Mn in Cu at 850 K by ML-DFT-r2SCAN → intergranular segregation free energy -0.2 eV
LaAl3(BO3)4 in P-1 by ML-r²SCAN+U → direction-averaged coefficient of linear thermal expansion (CLTE) at 300 K 5 ×10⁻⁶ K⁻¹
amorphous Ta63Te32Ge5 oxide by ML-DFT-r2SCAN (remark: a learned potential made the glass) → zero-frequency dielectric constant 19
glassy ZrO2-Bi2O3-GeO2-BaO (14.9 mol% Bi2O3, 8 mol% GeO2 and 6.9 mol% BaO, balance ZrO2) by ML-r²SCAN+rVV10 (remark: a learned potential made the glass) → elastic modulus 90 GPa
CaHfSi2O7 in C2 by ML-DFT-r2SCAN → ε(0) 11
amorphous Ta85Hf15 oxide by ML-r²SCAN+rVV10 (remark: a learned potential made the glass) → elastic modulus 98 GPa
IrO2/Ga2AsP(110) Schottky junction by ML-DFT-r2SCAN → interface energy per unit area -2.3 J m-2
ScFeRu2Al2 in P4/mmm by ML-DFT-r2SCAN → ΔH_f -0.5 eV/atom
tetragonal BaTe2(101) with a monoclinic SrGeO3(100) overlayer, lattice match 2 by ML-r²SCAN+rVV10 (remark: this method failed a lab check) → ideal work of separation (W_sep) 0.8 J m-2
Hf3CSb in Cmcm, (111) facet by ML-DFT-PBEsol → E_vac − E_F 3.8 eV
Ra3(BO3)As in P63/mmc, As vacancy, in the growth that favours it most by ML-r²SCAN with HSE06 band edges (remark: further charges may be stable) → energy of defect formation with the Fermi level at the gap centre 0.4 eV
Sr2SnO4 in I4/mmm, (100) facet, from the bulk band edges by ML-DFT-r2SCAN → ionization energy 4.9 eV
SiC(110) (F-43m) on trigonal Te(10-10) by ML-r²SCAN+rVV10 with HSE06 band edges → valence band discontinuity ΔE_v (positive if higher in the film) -1.6 eV
CaSnV2O8 in C2/m by ML-DFT-r2SCAN → r2SCAN electronic dielectric constant 3.6
Y2Ni5C4 in R-3m by ML-DFT-r2SCAN → ΔH_f -0.2 eV/atom
melt-quenched amorphous Co73Al27 by ML-DFT-r2SCAN (remark: a learned potential made the glass) → ΔE_f -0.1 eV/atom
MgWSO6 in P-42m, (001) facet by ML-DFT-r2SCAN → surface energy 0.2 J m-2
FeCr2Zn in P4/mmm by ML-DFT-r2SCAN → elastic shear modulus 73 GPa
junction between β-(AlxGa1−x)2O3 (x = 0.125) and β-Al1.25In0.25Ga0.5O3 grown on β-Al0.75Ga1.25O3(−201) by an ML model of a dielectric-dependent hybrid + SOC (remark: this method failed a lab check) → conduction band discontinuity ΔE_c (positive if higher in the second layer) 0.6 eV
Ge2SbPtPbO8 in P1, for T = 300 K by ML-r²SCAN+U → κ_lat without phonon-isotope scattering 2.0 W/m-K
Be16VZnCu2Ni22 in R3m by ML-DFT-r2SCAN → B_0 197 GPa
cubic V3Sn(100)/hexagonal CdS(11-20) interface by ML-r²SCAN+rVV10 with HSE06 band edges (remark: this method failed a lab check) → φ_Bn 0.1 eV
molybdenum disilicide-type WSi2(110)–Cr(110) interface by ML-r²SCAN+rVV10 (remark: this method failed a lab check) → separation work 4.5 J m-2
rock salt-type KBr(001)–CuAu(101) interface by ML-r²SCAN+rVV10 (remark: this method failed a lab check) → separation work 0.4 J m-2
Li2V3Se4 in P-3m1, (01-11) surface by an ML model of the study of adsorption in HSE06 (starting from r²SCAN's structures) → S adsorption energy (HSE06) -0.3 eV
Co2Ni3B8Ir3 in Cm, (010) surface by an ML model of the study of adsorption in HSE06+D4 (starting from r²SCAN's structures) → Cl adsorption energy (HSE06+D4) -1.5 eV
MnSeO4 in Cmcm by ML-r²SCAN+U → ΔH_f -1.3 eV/atom
Ag3Au3Ge10P12 in R3m by ML-DFT-r2SCAN → isotope-pure κ_ph at T = 300 K, averaged over directions (BTE, r2SCAN) 0.6 W/m-K
NiSi/O-terminated diamond(111) Schottky junction by ML-r²SCAN with HSE06 band edges (remark: this method failed a lab check) → φ_Bn 3.0 eV
LuCuGa2 in Cmcm by ML-DFT-r2SCAN → predicted band gap E_g 0.0 eV
Rb2CuVO4 in C222_1 by ML-DFT-r2SCAN → direction-averaged coefficient of linear thermal expansion (CLTE) at 300 K 21 ×10⁻⁶ K⁻¹
interface between Zr3Ni and a-HfO2 by ML-DFT-r2SCAN (remark: a learned potential made the glass) → ideal work of separation with unrelaxed surfaces 3.5 J m-2